Estimates for ideal, clean interfaces

With ML-estimated r2SCAN+rVV10, we obtain for hexagonal ZrB2 (10-11) on a tetragonal FePt (001) substrate a work of separation W_sep of 4.2 J/m².

Calculations on cubic Li2Te (111) on a cubic CeO2 (111) substrate with ML-estimated r2SCAN+rVV10 yield a work of separation W_sep of 0.7 J/m².

With ML-estimated r2SCAN+rVV10, we obtain for cubic NbIr3 (110) on a rhombohedral LaCuO3 (01-12) substrate a work of separation W_sep of 4.8 J/m².

With ML-estimated r2SCAN+rVV10, we obtain for rhombohedral GaGeTe (0001) on a tetragonal Ba2ZrO4 (001) substrate a work of separation W_sep of 0.3 J/m².

With ML-estimated r2SCAN+rVV10, we obtain for a Li (110) coating on CaCO3 (10−14) (remark: this method failed a lab check: a work of adhesion's change between two substrates) a work of separation W_sep of 0.7 J/m².

Calculations on I4/mcm Mo5Si3(110) on I41md TaP(001) with ML-estimated r2SCAN+rVV10 yield a work of separation W_sep of 5 J/m².

Calculations on tetragonal NbP (001) on an orthorhombic Pt2Ge3 (001) substrate with ML-estimated r2SCAN+rVV10 yield a work of separation W_sep of 3.6 J/m².

With ML-estimated r2SCAN+rVV10, we obtain for rhombohedral AlF3 (11-20) on a trigonal Te (10-10) substrate a work of separation W_sep of 0.2 J/m².

Calculations on orthorhombic Sr2Nb2O7 (010) on a tetragonal CuGaS2 (110) substrate with ML-estimated r2SCAN+rVV10 yield a work of separation W_sep of 0.3 J/m².

Calculations on a Sr (001) coating on C-ended Ti3AlC (111) with ML-estimated r2SCAN+rVV10 (remark: this method has passed no lab check, and failed one on pairs that react) yield a work of separation W_sep of 2.2 J/m².

Calculations on cubic YNi2 (100) on a tetragonal PaAs2 (001) substrate with ML-estimated r2SCAN+rVV10 yield a work of separation W_sep of 2.4 J/m².

With ML-estimated r2SCAN+rVV10, we obtain for cubic ThRh3 (111) on a cubic Cu (111) substrate a work of separation W_sep of 3.3 J/m².

With ML-estimated r2SCAN+rVV10, we obtain for Fd-3m Si(111) on P42/mnm CoF2(100) a work of separation W_sep of 1.6 J/m².

Calculations on a Ca (001) coating on Sr2TiO4 (001) with ML-estimated r2SCAN+rVV10 (remark: this method failed a lab check: a work of adhesion's change between two substrates) yield a work of separation W_sep of 0.8 J/m².

With ML-estimated r2SCAN+rVV10, we obtain for Fm-3m Ag(100) on Pnma IrGe(011) a work of separation W_sep of 2 J/m².

Calculations on a TiN (001) coating on TiAl-ended Ti3AlN (001) with ML-estimated r2SCAN+rVV10 (remark: this method has passed no lab check, and failed one on pairs that react) yield a work of separation W_sep of 2.1 J/m².

Calculations on cubic TbZn (110) on a tetragonal Ta5Si3 (110) substrate with ML-estimated r2SCAN+rVV10 yield a work of separation W_sep of 3.3 J/m².

With ML-estimated r2SCAN+rVV10, we obtain for tetragonal Hf3Ge (110) on an orthorhombic GdGaO3 (001) substrate (remark: this method failed a lab check: work of separation) a work of separation W_sep of 3.2 J/m².

Calculations on P63/mmc Zr(10-10) on Fd-3m HfW2(111) with ML-estimated r2SCAN+rVV10 yield a work of separation W_sep of 5.9 J/m².

Calculations on cubic InTe (111) on an orthorhombic Zr2Se (010) substrate with ML-estimated r2SCAN+rVV10 yield a work of separation W_sep of 2.1 J/m².

With ML-estimated r2SCAN+rVV10, we obtain for tetragonal Fe2B (211) on a monoclinic TaTe2 (20-1) substrate a work of separation W_sep of 1 J/m².

With ML-estimated r2SCAN+rVV10, we obtain for trigonal NiTe2 (0001) on a hexagonal Ru7B3 (0001) substrate a work of separation W_sep of 2.9 J/m².

With ML-estimated r2SCAN+rVV10, we obtain for Cmcm ZrSi2(001) on P63/mmc Tb(10-10) a work of separation W_sep of 3 J/m².

With ML-estimated r2SCAN+rVV10, we obtain for trigonal TiS2 (0001) on an orthorhombic AgCuS (010) substrate a work of separation W_sep of 0.3 J/m².